Estimates, from a fitted model

# ML-estimated c-axis lattice constant [Å]; ML-estimated polycrystalline bulk modulus [GPa]
Ta2Ni13Pr3 [P6/mmm]: 8.6 142
InLa4AsS9 [P41212]: 8.6 56
Ru4Cu0.184Ni0.016SiSb2 [I4/mcm]: 8.2 186
PbRbCO3F [P-6m2]: 5.4 38.0
ZnNaPS4 [I-4]: 9.1 25.7
Sn9Mn3Dy2P7 [P-6]: 6.1 66
MnGeF6 [R-3]: 14.2 18.2
EuB2Pd3 [P6/mmm]: 4.81 151